Rough figures, taken from calculations and perturbed at random.

System: B on Si's site next to Zn on Si's site in diamond cubic Si (Fd-3m) (remark: at or just beyond a band edge in HSE06); functional: approximate r2SCAN meta-GGA; E(+1/0) - E_VBM: about -0.60 eV.
We report the approximate r2SCAN+rVV10 with HSE06 band edges conduction band step from the substrate to the film for the AlGaN2(100) [wurtzite (11-20)]/zinc selenide (110) interface as about 1.1 eV.
Going by approximate HSE06 hybrid DFT, the 3D migration barrier for Si migration by the interstitial mechanism in ZnTe (F-43m, zinc-blende, charge +2) should be about 1.28 eV.
For Al_{Hf}-F_{O} in o-hafnia (No. 29), the association energy (neutral defects, positive if bound) at the approximate HSE06 hybrid DFT level of theory is 5.09 eV.
For the lowest energy found relative to the nearest-neighbour configuration for defects 4.24 Å apart in charge state -2 of N_{O}-Y_{Hf} in hafnon (hafnium orthosilicate), approximate r2SCAN meta-GGA yields about -0.53 eV.
The upper limit of the migration energy for three-dimensional diffusion obtained with approximate r2SCAN meta-GGA for Co_{i} diffusion in polar orthorhombic hafnia (q = 0, unpaired electrons: 1) is 2.94 eV.
The approximate r2SCAN meta-GGA number for the lowest energy found relative to the nearest-neighbour configuration for defects 3.85 Å apart in charge state +2 of As_{Si}-As_{Si} in diamond cubic silicon (No. 227) is about -0.2 eV.
For a system consisting of Sn on Hf's site next to Ti on Hf's site in monoclinic HfO2 (P21/c), the approximate HSE06 hybrid DFT metastable E(-1/-2) - E_VBM is 5.1 eV.
Turning to Ge in place of Ga or In at the interface of In0.5Ga0.5As on InP(001) (0.72×10¹⁴ per cm²), the approximate r2SCAN meta-GGA segregation energy from bulk In0.5Ga0.5As amounts to 0.1 eV.
With the approximate HSE06 hybrid DFT functional, the band line-up shift (Si0.5Ge0.5 minus Si) for a substitutional Pb impurity (Ge or Si site) at the Si0.5Ge0.5-on-Si(001) interface (1.69×10¹⁴ per cm²) (remark: the alloy is an ordered stand-in) works out to 0.0 eV.
Checked the approximate r2SCAN+rVV10 with HSE06 band edges valence band step from the top layer to the bottom layer for a bismuth tellurobromide/bismuth triiodide van der Waals heterostructure (remark: this method failed a lab check: barrier for holes) and got 0.06 eV.
Checked the approximate r2SCAN+rVV10 rigid work of separation for monolayer tin disulfide/vanadium(100) (remark: the sheet didn't stay whole) and got 9.1 J m⁻².
